Formula  Space group  Functional  Electron band mass [m_0]
Rb6Be3Al3Ag3Sb2P10  No. 1  ML-r2SCAN+rVV10  0.6
CuNi2SbO6  No. 1  ML-r2SCAN+U  5
Ca2Mg5Mn4H6O14  No. 5  ML-r2SCAN+U  4
C14H18Nb2O5Ca  No. 15  ML-r2SCAN+rVV10  12
MoTe3SeBr  No. 2  ML-r2SCAN+rVV10  0.6
Na2Ge3P3  C2/m  ML-r²SCAN  0.5
Li2SnV3O8  No. 1  ML-r2SCAN+U  8
Cu(AsF4)F  C2/c  ML-r²SCAN  13